Predictions of a model fitted to DFT for real and hypothetical materials

PtGeO4 (I41md) | ML-DFT-r2SCAN | largest longitudinal piezoelectric voltage constant: 4 mV m/N
InGa<sub>3</sub>Sn<sub>12</sub> (Cmmm, #65) | ML-DFT-r2SCAN | stiffness matrix element C<sub>33</sub>: 66 GPa